Estimates, from a fitted model

# ML-estimated lattice constant a [Å]; ML-estimated Debye temperature [K]; ML-estimated room-temperature thermal conductivity [W m⁻¹ K⁻¹]
Nb₂RhC (P6₃/mmc) = 3.26, 390, 18.2
Rb₂KIn₀.₇₂Ce₀.₂₈F₆ (Fm3̄m) = 9.9, 260, 1.13
AgRh₂Se₀.₂₄O₃.₇₆ (P3̄m1) = 8.1, 270, 3.42
Al₃Sb (Pm3̄n) = 6.5, 300, 27.9
GaPdY (P6̄2m) = 7.0, 250, 13.2
GaK2Ge17 (Fd-3m) = 13.1, 280, 8.1
MnAl2Ni6O8 (Fm-3m) = 6.28, 540, 9.0
H5LaNi2Br12O24 (Pn-3) = 10.2, 220, 1.25
In₆MoO₁₂ (R3̄) = 9.5, 410, 2.60
Ni₃Ag (Pm3̄m) = 3.40, 350, 87
Sr₃In₀.₃Al₁.₇O₅I₂ (I4/mmm) = 4.82, 290, 1.55
CsSrH3 (Pm-3m) = 4.87, 230, 2.29
TaFeC₂ (P6₃/mmc) = 3.18, 550, 18.3
Hg₃Bi₂O₆ (R3̄c) = 6.8, 170, 1.36
Cr₃B₉Te₂₂ (P3̄) = 7.9, 170, 3.19
CaLi3Ti3S3BrN3 (Pa-3) = 6.08, 400, 2.41